These calculated values have been blurred a little, so none is exact.

Entry for the complex formed by N at the O position and Y at the Zr position (N_O–Y_Zr) in m-zirconium(IV) oxide (remark: N_O–Y_Zr(+6) has rearranged away from the named sites; the host may rearrange around N_O–Y_Zr(+6); N_O–Y_Zr(+6) may not be converged; the host may rearrange around Y_Zr(+1)): approximate hybrid DFT (HSE06) binding energy E_b (Fermi level at the host's own trapped hole's level, positive = bound) = about 1.16 eV.
Applied to migration of the Be_Zn–V_Zn pair in wurtzite zinc monoxide (2- charge state), approximate hybrid DFT (HSE06) gives the highest saddle-point energy for solute jumps as 1.43 eV.
The conduction band offset ΔE_c (positive if lower in MoSe₂) for 1L-MgI₂/1L-MoSe₂, according to approximate r²SCAN+rVV10 with HSE06 band edges, is 1.04 eV.
The approximate DFT (r2SCAN) data give the conduction band offset ΔE_c (positive if lower in Si) for the Si₀.₅Ge₀.₅-on-Si(110) heterojunction (remark: the alloy is an ordered stand-in) as 0.00 eV.
[approximate hybrid DFT (HSE06)] The binding energy E_b (Al_Si× + B_Si• -> (Al_Si-B_Si)•, positive = bound) for the complex formed by Al at the Si position and B at the Si position (Al_Si–B_Si) in sinoite (disilicon dinitride oxide) is about 0.35 eV.
Note that the approximate PBE0 (−/2−) defect level above the top of the valence band for the complex formed by F at the O position and W at the Hf position (F_O–W_Hf) in hafnium zirconate (Pc, ordered alloy) (remark: some electrons of F_O–W_Hf(-2) may be the host's own) is about 5.6 eV.
With exchange and correlation described by approximate r²SCAN+rVV10 with HSE06 band edges, the Schottky barrier to the conduction band for TiN (100) on an YN (100) substrate (remark: this method failed a lab check: a barrier's change between two metals on one substrate) is about -0.3 eV.
The approximate hybrid DFT (HSE06) number for the binding energy E_b (neutral defects, positive = bound) of S on O's site next to interstitial K in alpha-quartz SiO2 (P3221) (remark: the host may rearrange around S_O–K_i(0)) is 0.12 eV.
According to approximate DFT (r2SCAN), the (2+/+) defect level above the top of the valence band for the complex formed by a H interstitial and the O self-interstitial (Hᵢ–Oᵢ) in alpha-aluminum(III) oxide equals about 0.12 eV.
